Estimates from a network trained on simulations for real and hypothetical materials (not first-principles results)

1. amorphous Sr63As24Ta13 oxide: ML-r2SCAN (remark: a learned potential made the glass) predicted E_gap (incl. tail states) 3.6 eV
2. SnMnAl2 (I4/mmm, No. 139): ML-r2SCAN predicted bandgap 0.0 eV
3. indium monoarsenide (InAs) (P63mc, No. 186), Li interstitial defect: ML-HSE06 (remark: further charges may be stable) (0/+) thermodynamic transition level above the valence band edge 0.5 eV
4. Ra3SiGe6P9 (C2/c, No. 15): ML-r²SCANh (remark: without LO-TO splitting) highest phonon wavenumber at q = 0 (without LO–TO splitting) 450 1/cm
5. Mg8ScZn9Pt8 (Cmmm, No. 65): ML-r2SCAN bulk modulus B0 112 GPa
6. junction between CaSnxTi1−xO3 (x = 0.75) and LaGaxSc1−xO3 (x = 0.75) on YInO3(001): an ML model of a dielectric-dependent hybrid+SOC (remark: this method failed a lab check) valence band lineup (first layer measured from the second layer) -0.4 eV
7. Al3CrO6 (R3, No. 146): ML-HSE06, on the structure from r²SCAN clamped-ion dielectric permittivity ε(∞) 3.5
8. Ti3Au–Ge(001) interface: ML-r²SCAN with HSE06 band edges (remark: this method failed a lab check) n-SBH 0.4 eV
9. Ca3Mg4Zn4 (Immm, No. 71): ML-r2SCAN ΔEf -0.2 eV atom⁻¹
10. LiPaCSe (R-3m, No. 166), Se self-interstitial: ML-HSE06 (remark: further charges may be stable) (0/+) thermodynamic transition level above the valence band edge 0.5 eV
11. amorphous Nb69Cu31 oxide: ML-r²SCAN+rVV10 (remark: a learned potential made the glass) volumetric mass density 4.6 g/cm^3
12. Zr11Sb5 (I422, No. 97): ML-r2SCAN plasma frequency 2.2 eV
13. CaLaY2SbCl(0001) surface (P3m1, No. 156): ML-r²SCAN+rVV10 γ_surf 0.6 J/m2
14. BaTa3W3N9 (P31m, No. 157): ML-r2SCAN predicted bandgap 0.0 eV
15. amorphous Ge36Ga4As60: ML-HSE06 (remark: a learned potential made the glass) predicted E_gap (excl. tail states) 1.7 eV
16. amorphous SiO2–HfO2 dielectric stack incorporating a layer of Sr–Mg–O with cation fractions of 75% Sr and 25% Mg: ML-r2SCAN (remark: a learned potential made the glass; this method failed a lab check; the HfO2 is largely crystalline) ΔVT -1.01 V